{"compound": "amorphous Si69Sr22Cr5Ti4 oxide", "method": "an ML model of a learned potential", "density [g/cm³]": 2.84}
{"compound": "CIn2Te", "space_group": "I-42d", "method": "ML-r²SCAN", "bulk modulus [GPa]": 68}
{"compound": "Mo-terminated A15-structured Mo3Si(001) with a Pt(111) overlayer", "method": "ML-r2SCAN+rVV10", "remark": "this method failed a lab check", "work of separation [J/m²]": 4.63}
{"compound": "AsGa4Sb9Ti3", "space_group": "P2/m", "method": "ML-r2SCAN+rVV10", "mean linear thermal expansion at 300 K [ppm/K]": 9.2}
{"compound": "C13H18N8", "space_group": "P-1", "method": "ML-HSE06", "estimated band gap [eV]": 4.43}
{"compound": "CaGe4Mg3Zn4", "space_group": "Pnma", "system": "Va_Ge migration, path: the easiest", "method": "ML-r2SCAN on a learned potential's paths", "migration barrier [eV]": 1.09}
{"compound": "Ag2InPdSr2Tb2", "space_group": "P2_1/m", "method": "ML-r²SCAN", "plasma frequency [eV]": 2.50}
{"compound": "cubic GaP(110) on top of orthorhombic RuSb2(110), coincidence cell 2", "method": "ML-r2SCAN+rVV10 with HSE06 band edges", "valence offset (film less substrate) [eV]": -0.23}